Estimates for ideal, clean interfaces

At the surrogate r2SCAN+rVV10 level, P63/mmc Tc(0001) on Pm-3m NiAl(111) shows a W_sep of 4.16 J/m².
According to surrogate r2SCAN+rVV10, Ni3C (01-12) on a WC (11-20) substrate has a W_sep of 4.51 J/m².
At the surrogate r2SCAN+rVV10 level, ScAl3 (110) on a hexagonal Co (10-11) substrate shows a W_sep of 3.53 J/m².
At the surrogate r2SCAN+rVV10 level, Im-3m V(111) on P21/m V2O5(001) (remark: this method failed a lab check: work of separation) shows a W_sep of 5.09 J/m².